crystal & space group & system & method & remark & result \\
\hline
amorphous SiO2/HfO2 with a mixed-oxide dipole layer (75% Tl, 25% Sc) & - & - & ML-DFT-r2SCAN & a learned potential made the glass; this method failed a lab check; the HfO2 is largely crystalline & ΔVth -1.001 V \\
B15Ba23NO64Ra & R3m & - & ML-DFT-r2SCAN & - & predicted bandgap 2.09 eV \\
titanium nitride (110)/monolayer molybdenum diselenide junction & - & - & ML-r2SCAN+rVV10 & - & rigid work of separation 1.19 J m-2 \\
Br4La4O3 & Pmm2 & - & ML-DFT-r2SCAN & - & G 18.2 GPa \\
NiSn4Sr & Cmcm & - & ML-r2SCAN+rVV10 & - & predicted bandgap 0.00 eV \\
Cr3La2O12SbSr2 & C2/m & evaluated at temperature T = 300 K & ML-DFT-r2SCAN & - & kL (no isotope scattering) 4.7 W m-1 K-1 \\
P42/nmc HgI2(001) on R-3m MgCN2(01-12) & - & - & ML-r2SCAN+rVV10 with HSE06 band edges & - & band offset VBM(HgI2) − VBM(MgCN2) -0.25 eV \\
PSc4Se2Te & P2/m & - & ML-DFT-r2SCAN & - & plasma frequency 3.29 eV \\
Er4Ni3Pt & Pmm2 & - & ML-DFT-r2SCAN & - & compression modulus 95 GPa \\
Ag15Al8Au2LaZn6 & Pmc21 & - & ML-DFT-r2SCAN & - & compression modulus 103 GPa \\
InxGa1−xP (x = 0.125)/GaAs1−xPx (x = 0.5) heterojunction, strained to AlP (110) & - & - & ML-HSE06 + spin-orbit coupling & this method failed a lab check & band offset CBM(GaAs0.5P0.5) − CBM(In0.125Ga0.875P) -0.01 eV \\
Be & P63/mmc & Co as a dilute alloying solute & ML-r2SCAN+rVV10 & - & enthalpy of dissolution of the solute from its elemental form 0.37 eV \\
Ag10BrC15FO3S & P-1 & - & ML-DFT-HSE06 & - & predicted bandgap 1.09 eV \\
Ag2O7W2 & P-1 & Nb_W center & ML-DFT-HSE06 & further charges may be stable & trap level Et − Ev (-1/0) 0.49 eV \\
La8AlBi21S45 & Cm & Bi and La on each other's sites, charge: 0 & ML-r2SCAN+rVV10 & - & defect formation energy E_form of a closely spaced antisite pair -0.02 eV \\
amorphous Si81P12Hf7 oxide & - & - & ML-DFT-r2SCAN & a learned potential made the glass & dielectric constant κ (static) 4.33 \\